README: all listed values are machine-learned estimates of what the stated method would give and should not be cited as calculations or measurements. Some random noise has been added.

The predicted neutral-state binding energy for a substitutional Pt atom next to substitutional Y on the Si site in Si (Fd-3m), using ML-predicted HSE06, is 1.6 eV.
The ML-predicted HSE06 data give the interstitial trapping energy (energy before capture minus energy after, neutral charge states throughout) for the vacancy-centred AlV cluster in Ge with interstitial Zr attached as about 2.3 eV.
Next is Bi occupying one Si site sitting between the TiIr3 (relaxed from COD 1523588) film and the Si(001) surface (remark: an idealized interface), where ML-predicted r2SCAN puts the segregation energy (best interface site versus semiconductor bulk, negative values favour pile-up) at about -1.0 eV.
Next is the C_i defect directly beside Cr at an interstitial site in zinc-blende ZnS, where ML-predicted HSE06 puts the defect binding energy (pair and separate parts all uncharged, positive means bound) at about 4.77 eV.
According to ML-predicted r2SCAN, the work of separation (relaxed, with the impurity staying on whichever surface gives the lower energy) for Ag(001) deposited over C at a dose of 1.0e15 cm^-2 on Ga2O3(100) (β-gallia structure) (remark: not checked against measurements) equals 0.05 J/m2.
Within the ML-predicted HSE06 approximation, the neutral-pair binding energy (positive when the pair is more stable than its separate neutral parts) for an empty Se lattice site as a nearest neighbour of Si on the Se sublattice in zinc-blende ZnSe takes the value 2.51 eV.
Here the interface segregation energy (lowest-energy interface site minus semiconductor bulk site) for the Cu interstitial located at the Si(001)/BaSi boundary (remark: an idealized interface) is given by ML-predicted r2SCAN as -1.3 eV.
The short answer is that the ML-predicted r2SCAN interface segregation energy (lowest-energy interface site minus semiconductor bulk site) for Al on a host lattice site at the interface that Ge(110) forms with TiSi (remark: an idealized interface) is about -0.6 eV.
Here the minimum segregation energy (interface minus semiconductor interior, at the most favourable site) for an interstitial O atom at the Si(111) face beneath a layer of V3Pd (relaxed from COD 1523039) (remark: an idealized interface) is given by ML-predicted r2SCAN as -0.4 eV.
Result for a vacancy decorated with one Zn on adjacent substitutional sites in germanium after capturing one Pt atom in an interstitial position, ML-predicted HSE06 level, interstitial binding energy (relative to the existing neutral cluster and a distant neutral interstitial, positive if bound): 3.93 eV.
Method: ML-predicted HSE06; property: defect-pair binding energy; structure: a defect pair in Ge (Fd-3m) with substitutional Bi next to the Si-on-Ge substitution (remark: all defects neutral); value: -0.1 eV.
The ML-predicted HSE06 data give the neutral binding energy (referenced to the two isolated neutral defects, positive if pairing is favoured) for the O monovacancy immediately neighbouring a single Ru atom replacing In in bixbyite In2O3 as -0.25 eV.
